Estimates, from a fitted model

For each compound: ML-estimated elastic constant C44 [GPa]; ML-estimated polycrystalline bulk modulus [GPa]; ML-estimated average volume per atom [Å³]
HoSiTe2Rh2, 45.1 100 20.9
HfS2O8, 53 88 11.52
Zn3Ge, 22.3 72 16.57
Nb0.916Si1.6B0.4, 150 194 13.75
Ca0.99Cu0.01O, 80 115 13.78
BaBrCl, 13.6 31.6 31.3
Mo3Sb5.8Te1.2, 72 112 22.5
Pb3MgTa2O9, 76 111 13.38
Al0.7Ga0.3, 25.6 73 17.29
Ga0.8Y0.2N, 71 164 12.47
Si54Mo23Al23 (Fm-3m, cubic), 128 164 14.21
Tl3AsTe3, 7.9 18.0 32.5
KCl0.21Br0.79 (Fm-3m, cubic), 5.5 16.0 35.0
Au2Fe3Ti6, 78 168 14.93
Fe0.95Ni0.05, 114 153 11.81
Co0.83Mn0.17, 123 158 11.56
LiSnF3, 12.4 21.7 14.25
Fm-3m Cu0.99Au0.01, 76 140 11.80
Mg0.98Mn0.02O2Cs2, 9.9 36.7 22.5
Mo3Sb3.78Te3.22, 66 94 23.2
Fe0.83Ni0.17, 108 145 11.88
WNbV, 59 238 15.99
Fe0.82Mn0.18, 126 141 12.07
ZrV, 25.3 109 18.51